monoclinic Sr7B4S13 in #15 by ML-r2SCAN+rVV10 → hole effective mass mh* 4.5 m_0
CeTe2I2 in P-1 by ML-r2SCAN+rVV10 → CBM effective mass 15.6 m_0
(001)-oriented monoclinic CsCaH3 surface in #11 by ML-r2SCAN+rVV10 → ionization potential 3.92 eV
monoclinic SrCaBeIn2N4 in #10 by ML-HSE06 (remark: without LO-TO splitting) → top zone-centre optical mode 832 cm-1